At the ML-r2SCAN+U level, Sr6FeTi3O14 (P4mm) shows an isochoric specific heat at 298 K of 0.520 J/(g K).
At the ML-r2SCAN+rVV10 level, C6H4Cl2N2NiS (Pmma) shows an isochoric specific heat at 298 K of 0.758 J/(g K).
According to ML-r2SCAN meta-GGA, EuSbO4 (I41/amd) has an isochoric specific heat at 298 K of 0.346 J/(g K).
At the ML-r2SCAN meta-GGA level, Sc4In3BiSe3S9 (P-3) shows an isochoric specific heat at 298 K of 0.367 J/(g K).
At the ML-r2SCAN meta-GGA level, LaHf2F11 (P4122) shows an isochoric specific heat at 298 K of 0.424 J/(g K).
According to ML-r2SCAN meta-GGA, SrCaGe3N6 (P4/nmm) has an isochoric specific heat at 298 K of 0.467 J/(g K).
At the ML-r2SCAN meta-GGA level, Li5Ga2As4 (Cmce) shows an isochoric specific heat at 298 K of 0.526 J/(g K).
At the ML-r2SCAN meta-GGA level, Eu7Br2F12 (Cc) shows an isochoric specific heat at 298 K of 0.335 J/(g K).